Ba₃Al₂As₄ (space group C2/c), antisite As on the Al sublattice (As_Al) | ML-r²SCAN+rVV10 with HSE06 band edges (remark: further charges may be stable) | (0/-) defect level above the top of the valence band: 1.20 eV
LaCr₃Ru₄O₁₂ (space group Im3̄) | ML-PBEsol | ΔEf: -1.60 eV per atom
hexagonal tantalum disilicide (101̄0) on top of NiAs-type rhodium monotelluride (101̄0) | ML-r²SCAN+rVV10 (remark: this method failed a lab check) | interfacial work of separation: 2.27 J m⁻²
GaFe₃Al₄(112) surface (space group P4/mmm) | ML-r2SCAN | E_vac − EF: 4.51 eV